- K3U4O12 (Im-3m), U migration by the interstitial mechanism, charge: 2, path: the easiest: ML-r2SCAN+U on a learned potential's paths migration energy 2.2 eV
- SrW(PO4)2 (P-1), Sr migration by the vacancy mechanism, charge: 2, path: the easiest: ML-r2SCAN+U on a learned potential's paths migration energy 2.1 eV
- Li8Ti2Ge2N3 (I213), migration of the Ti vacancy, ion charge: 2, path: the easiest: ML-r2SCAN on a learned potential's paths migration energy 2.3 eV
- Cu2SrSnSe4 (I-42m), Cu interstitial migration, ion charge: 1, path: the easiest: ML-r2SCAN on a learned potential's paths migration energy 0.2 eV
- CdTa4O11 (P6322), migration of the O vacancy, ion charge: -2, path: the easiest: ML-r2SCAN on a learned potential's paths migration energy 0.6 eV
- LaScO3 (R-3c), La interstitial migration, ion charge: 3, path: the easiest: ML-r2SCAN on a learned potential's paths migration energy 0.8 eV
- CaTe (Fm-3m), migration of the Te vacancy, ion charge: -2, path: the easiest: ML-HSE06 on a learned potential's paths migration energy 2.0 eV
- CuAlHf2N4 (P3m1), Hf interstitial migration, ion charge: 2, path: the easiest: ML-HSE06 on a learned potential's paths migration energy 1.7 eV
- YPd2Ge2 (I4/mmm), migration of the Y vacancy, path: the easiest: ML-r2SCAN on a learned potential's paths migration energy 3.0 eV
- FrRb2Ga9 (I-4m2), Fr migration by the vacancy mechanism, path: the easiest: ML-HSE06 on a learned potential's paths migration energy 1.0 eV
- MgSiAs2 (I-42d), migration of the Mg vacancy, ion charge: 2, path: the easiest: ML-r2SCAN on a learned potential's paths migration energy 0.5 eV
- SrHf2CdGa4As8 (P-31m), Cd migration by the interstitial mechanism, charge: 2, path: the easiest: ML-HSE06 on a learned potential's paths migration energy 0.5 eV
- InIrTe (P3m1), In interstitial migration, path: the easiest: ML-r2SCAN on a learned potential's paths migration energy 0.5 eV
- BaB2C16 (C2/m), migration of the Ba vacancy, path: the easiest: ML-r2SCAN on a learned potential's paths migration energy 1.5 eV
- Na5VWS8 (P-4), migration of the Na vacancy, ion charge: 1, path: the easiest: ML-r2SCAN+rVV10 on a learned potential's paths migration energy 0.4 eV
- InAl3P4 (P-43m), Al migration by the vacancy mechanism, charge: 3, path: the easiest: ML-r2SCAN on a learned potential's paths migration energy 1.9 eV